ML-DD-r2SCANH with spin-orbit coupling predicts that Al₄B₄O₁₁ in P1, No. 1 has an excess of the least direct gap over the band gap by DD-r2SCANH of 0.12 eV.
ML-DD-r2SCANH with spin-orbit coupling predicts that AgMgAlTe₃ in I4̄2d, No. 122 has an excess of the least direct gap over the band gap by DD-r2SCANH of 0.01 eV.
ML-DD-r2SCANH with spin-orbit coupling predicts that BaSr₂SnSe₄ in Imma, No. 74 has an excess of the least direct gap over the band gap by DD-r2SCANH of 0.02 eV.
ML-DD-r2SCANH with spin-orbit coupling predicts that Sr₂MnSb in Fm3̄m, No. 225 has an excess of the least direct gap over the band gap by DD-r2SCANH of 0.10 eV.